Machine-learning estimates, not calculations

{"formula": "MgO", "sg": "Fm-3m", "case": "Nb migration by the interstitial mechanism, rock-salt, charge +2", "xc": "ML-estimated DFT (r2SCAN)", "migration barrier [eV]": 1.47}
{"formula": "4H-silicon carbide", "sg": "P63mc, no. 186", "case": "vacancy-assisted diffusion of substitutional In on Si sites, 1- charge state", "xc": "ML-predicted hybrid DFT (HSE06)", "migration barrier [eV]": 5.35}
{"formula": "GaSb", "sg": "F-43m", "case": "Si migration by the interstitial mechanism, zinc-blende, charge 0", "xc": "ML-DFT (r2SCAN)", "migration barrier [eV]": 0.67}
{"formula": "Si2N2O", "sg": "Cmc21", "case": "Ag migration by the interstitial mechanism, orthorhombic, charge -1", "xc": "ML-hybrid DFT (HSE06)", "migration barrier [eV]": 0.56}
{"formula": "zinc-blende ZnS", "sg": "F-43m, no. 216", "case": "vacancy-assisted diffusion of substitutional N on S sites, 1+ charge state", "xc": "ML-predicted DFT (r2SCAN)", "migration barrier [eV]": 1.98}
{"formula": "GaP", "sg": "F-43m", "case": "C migration by the vacancy mechanism, zinc-blende, on P's site, paired with a vacancy of P, charge 0", "xc": "estimated hybrid DFT (HSE06)", "migration barrier [eV]": 2.69}
{"formula": "tetragonal zirconium dioxide", "sg": "P42/nmc, no. 137", "case": "Ni interstitial migration, neutral charge state", "xc": "ML-estimated DFT (r2SCAN)", "migration barrier [eV]": 1.31}
{"formula": "zinc-blende cadmium telluride", "sg": "F-43m, no. 216", "case": "Sb interstitial migration, 1- charge state", "xc": "ML-estimated hybrid DFT (HSE06)", "migration barrier [eV]": 0.68}
{"formula": "zircon-type hafnium orthosilicate", "sg": "I41/amd, no. 141", "case": "vacancy-assisted diffusion of substitutional P on O sites, neutral charge state", "xc": "ML-hybrid DFT (HSE06)", "migration barrier [eV]": 3.24}
{"formula": "wurtzite gallium(III) nitride", "sg": "P63mc, no. 186", "case": "Nb interstitial migration, 2+ charge state", "xc": "estimated DFT (r2SCAN)", "migration barrier [eV]": 1.61}
{"formula": "In2O3", "sg": "Ia-3", "case": "Sb migration by the interstitial mechanism, bixbyite, charge +1", "xc": "ML-estimated DFT (r2SCAN)", "migration barrier [eV]": 1.18}
{"formula": "wurtzite zinc(II) oxide", "sg": "P63mc, no. 186", "case": "As interstitial migration, 5+ charge state", "xc": "estimated hybrid DFT (HSE06)", "migration barrier [eV]": 2.04}
{"formula": "WC-type tantalum mononitride", "sg": "P-6m2, no. 187", "case": "vacancy-assisted diffusion of substitutional W on N sites", "xc": "ML-predicted DFT (r2SCAN)", "migration barrier [eV]": 4.93}